Surrogate-model predictions

Im-3m Ta(110) on P4/n SrBr2(100) was studied in ML-predicted r2SCAN+rVV10 (remark: this method failed a lab check: work of separation), where its W<sub>sep</sub> equals 0.83 J m-2.

La(111) bonded to wolframite-type MgWO<sub>4</sub>(−111) was studied in ML-predicted r2SCAN+rVV10 (remark: this method failed a lab check: a work of adhesion's change between two substrates), where its W<sub>sep</sub> equals 1.74 J m-2.

Pnnm Ti<sub>2</sub>Se(110)/Cmcm NbB(010) was studied in ML-predicted r2SCAN+rVV10, where its W<sub>sep</sub> equals 4.64 J m-2.

Within ML-predicted r2SCAN+rVV10, I41/amd Mo2N(001) on Pm-3m MgAg(110) is found to have a W<sub>sep</sub> of 2.31 J m-2.

Within ML-predicted r2SCAN+rVV10, Fm-3m NdTe(100)/Im-3m Ir<sub>3</sub>Ge<sub>7</sub>(110) is found to have a W<sub>sep</sub> of 1.63 J m-2.

Within ML-predicted r2SCAN+rVV10, Cu(001) bonded to C40-type TaSi<sub>2</sub>(11−21) (remark: this method has passed no lab check, and failed one on pairs that react) is found to have a W<sub>sep</sub> of 3.18 J m-2.

Within ML-predicted r2SCAN+rVV10, Fm-3m LaMg3(111) on Fd-3m LaRh2(111) is found to have a W<sub>sep</sub> of 2.9 J m-2.

Fm-3m KBr(110) on P42/mnm SnO2(100) was studied in ML-predicted r2SCAN+rVV10, where its W<sub>sep</sub> equals 0.67 J m-2.

Within ML-predicted r2SCAN+rVV10, Im-3m Li(111)/P4/mmm TiAl(110) is found to have a W<sub>sep</sub> of 1.78 J m-2.

Pbcn FeAl<sub>3</sub>Si<sub>2</sub>(001)/P6<sub>3</sub>/mmc Be(10-10) was studied in ML-predicted r2SCAN+rVV10, where its W<sub>sep</sub> equals 2.47 J m-2.

Pm-3n Nb<sub>3</sub>Te(110)/Pm-3m PdCu<sub>3</sub>(110) was studied in ML-predicted r2SCAN+rVV10, where its W<sub>sep</sub> equals 4.48 J m-2.

Within ML-predicted r2SCAN+rVV10, Zr(0001) bonded to antifluorite-type Li<sub>2</sub>O(111) (remark: this method failed a lab check: a work of adhesion's change between two substrates) is found to have a W<sub>sep</sub> of 0.89 J m-2.

Within ML-predicted r2SCAN+rVV10, Pm-3m ScPt<sub>3</sub>(111)/P6<sub>3</sub>/mmc Ho(0001) is found to have a W<sub>sep</sub> of 4.04 J m-2.

Within ML-predicted r2SCAN+rVV10, I4/mcm Ta<sub>2</sub>B(101)/I4/mmm Sr<sub>2</sub>ZnN<sub>2</sub>(001) (remark: this method failed a lab check: work of separation) is found to have a W<sub>sep</sub> of 2.78 J m-2.

Within ML-predicted r2SCAN+rVV10, P-43m Cu<sub>3</sub>TaS<sub>4</sub>(110)/Pnnm PtO<sub>2</sub>(100) is found to have a W<sub>sep</sub> of 1.73 J m-2.

Within ML-predicted r2SCAN+rVV10, P2<sub>1</sub>/c Pd<sub>7</sub>Se<sub>2</sub>(001)/P2<sub>1</sub>/m ZrTe<sub>3</sub>(001) is found to have a W<sub>sep</sub> of 1.28 J m-2.

Pm-3m Ni<sub>3</sub>Ge(110)/P2<sub>1</sub>3 PtAl(110) was studied in ML-predicted r2SCAN+rVV10, where its W<sub>sep</sub> equals 4.31 J m-2.

Within ML-predicted r2SCAN+rVV10, Fm-3m Cu(111)/Cmcm NiB(010) is found to have a W<sub>sep</sub> of 3.07 J m-2.

Im-3m Na(111)/4H SiC(0001)B was studied in ML-predicted r2SCAN+rVV10 (remark: this method failed a lab check: work of separation), where its W<sub>sep</sub> equals 2.26 J m-2.

Within ML-predicted r2SCAN+rVV10, C2/m Y<sub>2</sub>Si<sub>2</sub>O<sub>7</sub>(010)/R-3m CaCN<sub>2</sub>(01-12) is found to have a W<sub>sep</sub> of 1.05 J m-2.

F-43m GaSb(100) on Fm-3m CaS(100) was studied in ML-predicted r2SCAN+rVV10, where its W<sub>sep</sub> equals 0.43 J m-2.

Pd(111) bonded to SrO-terminated cubic perovskite-type SrTiO<sub>3</sub>(001) was studied in ML-predicted r2SCAN+rVV10 (remark: this method failed a lab check: a work of adhesion's change between two substrates), where its W<sub>sep</sub> equals 1.08 J m-2.

Cmcm CrB(010)/C2/c Ta<sub>2</sub>O<sub>5</sub>(100) was studied in ML-predicted r2SCAN+rVV10 (remark: this method failed a lab check: work of separation), where its W<sub>sep</sub> equals 2.93 J m-2.

Within ML-predicted r2SCAN+rVV10, P6<sub>3</sub>/mcm Y<sub>5</sub>Si<sub>3</sub>(0001)/P6<sub>3</sub>/mmc Ti<sub>3</sub>SiC<sub>2</sub>(0001) is found to have a W<sub>sep</sub> of 3.42 J m-2.